Learned estimates of DFT results for real and hypothetical materials

- Y4TiCoIrPt2 (space group Pc): ML-DFT-r2SCAN Poisson's ratio σ 0.35
- PdBaGeSi2 (space group I4mm): ML-DFT-r2SCAN Poisson's ratio σ 0.27
- RbH2As3O9 (space group P-1): ML-DFT-r2SCAN Poisson's ratio σ 0.26
- Nb6Fe2Si10Rh2Au3 (space group C2/m): ML-DFT-r2SCAN Poisson's ratio σ 0.28
- Ni2KF5 (space group Cmcm): ML-DFT-r2SCAN Poisson's ratio σ 0.31
- Cu4NdB (space group R-3m): ML-DFT-r2SCAN Poisson's ratio σ 0.32
- Au3RhIr3Ag4La10 (space group P-4m2): ML-DFT-r2SCAN Poisson's ratio σ 0.35
- RuNi3Hf3SmC5 (space group P1): ML-DFT-r2SCAN Poisson's ratio σ 0.29
- BiCaO3 (space group Fm-3m): ML-DFT-r2SCAN Poisson's ratio σ 0.33
- Sr4CaZr5O15 (space group P4/mmm): ML-DFT-r2SCAN Poisson's ratio σ 0.26
- RuMgLa2O6 (space group R-3): ML-DFT-r2SCAN Poisson's ratio σ 0.31
- Fe3Ni5Al (space group Cmmm): ML-DFT-r2SCAN Poisson's ratio σ 0.31